# Properties predicted by machine learning for real and hypothetical materials

[ML-r2SCAN+rVV10 shifted to the HSE06 gap] KScZn₃Se₃S₃ in No. 63: refractive index at 589 nm (along c) = 2.62
[ML-r2SCAN+U] CuMgCoO₃ in No. 129: states at the Fermi level = 0.178 per eV per atom
[ML-r²SCAN] Cd2Sn5Te8 in R-3m: interband ε2 (1.5 eV) = 9.8
[ML-r²SCAN] Nb₃Rh₃In₂ in No. 155: universal anisotropy index = 0.49
[ML-r²SCAN] ScBe₁₃Si₁₀ in No. 166: cohesive energy = 4.11 eV/atom
[ML-r²SCAN] Sr2BaIn8 in P4/mmm: mean sound speed = 2.10 km/s
[ML-r²SCAN] Sr₃Ta₃Mn₃NbN₂₀ in No. 2: permittivity at 633 nm (ε1) = 7.7
[ML-r²SCAN] SrCa(CO3)2 in Pmc21: hydrostatic bulk modulus = 73 GPa